compound	space group	theory	incompressibility [GPa]
Ta5V7O30	#6	ML-r2SCAN+rVV10	67
SnCoBr5	#4	ML-DFT (r2SCAN)	8.0